Estimated by a model fitted to DFT

| crystal | space group | case | functional | binding energy of the complex (positive if bound) for Li_Hf[+] + Lu_Hf[+] ⇌ (Li_Hf–Lu_Hf)[2+] [eV] |
|---|---|---|---|---|
| monoclinic hafnia | P21/c | Li substitutional on Hf adjacent to a Lu substitutional on Hf | surrogate HSE06 hybrid DFT | 0.83 |